Estimates from a network trained on simulations

- largely disordered BeTa in contact with amorphous ZrO2, with 4.5 O/nm² at the interface: ML-DFT (r2SCAN) (remark: a learned potential made the glass; this method failed a lab check) effective work function 3.71 eV
- Na4Ca11In3Te11As3 (space group C222, No. 21): ML-r2SCAN+rVV10 estimated band gap 0.49 eV